Estimated by a model fitted to DFT

Formula	Symmetry	System	Method	Migration barrier [eV]
AlN	P63mc	vacancy-mediated As_N (V_N partner), q = -1, wurtzite	ML-estimated r2SCAN	4.89
4H-SiC	-	Fe_Si bound to a nearest-neighbour Si vacancy [-1]	ML-estimated r2SCAN	3.63